compound	symmetry	system	functional	remark	result
(11-26) Sr3Sc2O6 surface	R3c, #161	-	ML-r2SCAN meta-GGA	-	γ_surf 1.16 J/m2
InP	P63mc	Er on In's site	an ML model of the study of a defect (r2SCAN, against HSE06's band edges)	further charges may be stable	ΔH_f of the defect at E_F = E_VBM + E_g/2 in its most favorable growth limit 1.57 eV
monolayer ZrS2 on NbSe2	-	-	ML-r2SCAN+rVV10 with HSE06 band edges	this method failed a lab check	E_c − E_F at the interface 0.69 eV
rhombohedral Al2O3(01-12) with a palmierite-type Ba3P2O8(0001) overlayer	-	-	ML-r2SCAN+rVV10 with HSE06 band edges	-	valence band lineup (Ba3P2O8 measured from Al2O3) -0.41 eV
(103) In4Ni5TeO14 surface	I41md, #109	-	ML-RPBE	-	*CH3 adsorption energy ΔE from RPBE -0.14 eV
1L α-In2Se3 (octahedral In down)/Ru(11-20)	-	-	ML-r2SCAN+rVV10	-	unrelaxed W_sep 4.66 J/m2
(100) Hf2Ta5Fe5B6 surface	P213, #198	-	ML-r2SCAN meta-GGA	-	γ_surf 3.12 J/m2
Zn8Si18Se41(BSe3)2	P1, #1	-	ML-r2SCAN meta-GGA	-	ε_inf 5.90
CuAlCr4S8	F-43m, #216	interchange of one Cu atom and one Al atom, charge: 0	ML-r2SCAN meta-GGA	-	energy cost of swapping two nearby atoms 0.99 eV
Pt(111) in contact with fluorite-structured BaF2(110)	-	-	ML-r2SCAN+rVV10 with HSE06 band edges	-	E_c − E_F at the interface 5.12 eV
ZnMnS2	P-4m2	-	ML-r2SCAN meta-GGA	-	E_f -1.04 eV per atom
YTmSiSnIr4	Pnma	-	ML-r2SCAN meta-GGA	-	E_f -0.90 eV per atom